Calculated results with some random noise added

Compound	Symmetry	System	Functional	Remark	Result
cubic Sc2O3	Ia-3, no. 206	Al-for-Sc substitution complexed with an Al-for-Sc substitution	approximate HSE06	-	transition level below conduction band (0/-1) 0.42 eV
α-quartz SiO2	P3221	S on O's site next to interstitial O	approximate HSE06	S_O–O_i(+2) has rearranged away from the named sites; the host may rearrange around S_O–O_i(+2)	transition level below conduction band (+2/+1) 6.19 eV
monoclinic ZrO2	-	F at an interstitial site complexed with a Ga-for-Zr substitution	approximate HSE06	Ga_Zr–F_i(+1) can rearrange into a lower defect; a lower state of Ga_Zr–F_i(+1) may be missing	transition level below conduction band (+1/0) 4.31 eV
tetragonal TiSrO3	-	F-for-O substitution complexed with an Al-for-Ti substitution	approximate HSE06	sensitive to the host's soft mode; the perfect host can distort, which the reference lacks	transition level below conduction band (+1/0) 2.8 eV
2H-WS2	P63/mmc	Re on W's site next to a vacancy of S	approximate HSE06	-	transition level below conduction band (+1/0) 1.23 eV
cubic Y2O3	Ia-3, no. 206	Zr-for-Y substitution complexed with a Zr-for-Y substitution	approximate HSE06	-	transition level below conduction band (0/-1) 0.69 eV
α-Al2O3	R-3c, no. 167	La-for-Al substitution complexed with a F-for-O substitution	approximate HSE06	-	transition level below conduction band (+1/-1) 0.57 eV
2H-MoS2	-	Ti-for-Mo substitution complexed with a C-for-S substitution	approximate HSE06	-	transition level below conduction band (0/-1) 0.95 eV